Calculated results with some random noise added

According to approximate HSE06, Al on the Si sublattice immediately neighbouring N occupying one O site in Si2N2O in Cmc21 has an energy of the 0/-1 transition below the conduction band bottom of 5.21 eV.
According to approximate HSE06, S on the O site paired with a Li_i interstitial in monoclinic HfO2 (remark: S_O–Li_i(+5) may not be converged; a level of S_O–Li_i may be missing) has a ε(+5/+3) measured down from the conduction band edge of 5.3 eV.
At the approximate HSE06 level, a complex of substitutional Ti on the Si sublattice and a vacant C site in 4H-SiC in P63mc shows a CBM-referenced depth of ε(+2/+1) of 1.72 eV.
At the approximate HSE06 level, F substituting for O paired with an extra, interstitial O atom in β-Ga2O3 (remark: the host may rearrange around F_O–O_i(+1); F_O–O_i(-1) has rearranged away from the named sites) shows a +1/-1 level below the conduction band minimum of 2.31 eV.